Estimated by a model fitted to DFT

- InP (F-43m), vanadium migration by the interstitial mechanism, zinc-blende, charge +2: ML-estimated HSE06 migration barrier 1.37 eV
- ZrO2 (P21/c), I migration by the interstitial mechanism, monoclinic, charge +3: ML-predicted r²SCAN migration barrier 2.25 eV
- zincblende boron arsenide (F4̄3m), Va(B)-mediated Mn(B) diffusion, q = +2: surrogate r²SCAN migration barrier 3.71 eV
- zincblende zinc telluride (F4̄3m), interstitial carbon diffusion, q = -2: surrogate HSE06 migration barrier 0.91 eV